| crystal | symmetry | theory | estimated band gap E_g [eV] |
|---|---|---|---|
| Ca2RuH6 | Fm-3m | ML-DD-r2SCANH with spin-orbit coupling | 4.7 |
| Ba2LuPaO6 | Fm-3m | ML-DFT-HSE06 | 5.3 |